ML-r²SCAN predicts that tetragonal Sr₃Mg₂Zn (space group P4/mmm) has a formation energy per atom of -0.08 eV per atom.

ML-r²SCAN gives tetragonal Bi₃₁CoO₃₂S₁₆ (space group P4mm) a formation energy per atom of -1.05 eV per atom.